Estimated by a model fitted to DFT

## tetragonal Cu2HgGeS4(110) grown on monoclinic Cu2SnS3(010)
ML-estimated r2SCAN+rVV10 results
work of separation (WoS): 1.39 J m-2

## perovskite GdGaO3(001) grown on cubic LaAlO3(110)
ML-estimated r2SCAN+rVV10 results
work of separation (WoS): 3.42 J m-2

## cubic ThN(100) grown on orthorhombic SrSn(010)
ML-estimated r2SCAN+rVV10 results
work of separation (WoS): 0.83 J m-2

## tetragonal TiAl3(101) grown on orthorhombic GeSe(100)
ML-estimated r2SCAN+rVV10 results
remark: this method failed a lab check: work of separation
work of separation (WoS): 1.94 J m-2

## cubic TiW(111) [bcc (111)] grown on cubic LaMg(100)
ML-estimated r2SCAN+rVV10 results
work of separation (WoS): 2.95 J m-2

## PbO(001) (litharge structure)/W(110) interface
ML-estimated r2SCAN+rVV10 results
remark: this method failed a lab check: a work of adhesion's change between two substrates
interfacial cleavage energy: 0.89 J m-2

## Cmcm TiSi2(001) on I-42d CdGeAs2(110)
ML-estimated r2SCAN+rVV10 results
remark: this method failed a lab check: work of separation
work of separation (WoS): 1.41 J m-2

## tetragonal Hf2Si(001) grown on rhombohedral KErTe2(10-14)
ML-estimated r2SCAN+rVV10 results
remark: this method failed a lab check: work of separation
work of separation (WoS): 1.64 J m-2